ML-r2SCAN meta-GGA gives amorphous Ni54P18B23Co5 (remark: a learned potential made the glass) a formation energy of -0.23 eV/atom.